Neural-network predictions for known or invented materials (not simulated directly).

Al₂Cu₄Ti₃ (P6₃/mcm) by ML-r2SCAN -> E_coh per atom 4.3 eV/atom
ScTi4N2 (R-3m) by ML-r2SCAN -> E_coh per atom 5.8 eV/atom
CrNb₂NiO₂VY (P4/nmm) by ML-r2SCAN -> E_coh per atom 5.9 eV/atom
C₉N₁₅Y₃ (C2/m) by ML-r2SCAN+rVV10 -> E_coh per atom 6.3 eV/atom
Fe₂Pd₂V₄Y₃ (P-4m2) by ML-r2SCAN -> E_coh per atom 4.6 eV/atom
Cl₂GeSc₂ (P-3m1) by ML-r2SCAN -> E_coh per atom 4.7 eV/atom
CGa₁₉Ta₂Y (I-4) by ML-r2SCAN -> E_coh per atom 3.6 eV/atom
C12H10CuN6O3 (P-1) by ML-r2SCAN+rVV10 -> E_coh per atom 5.0 eV/atom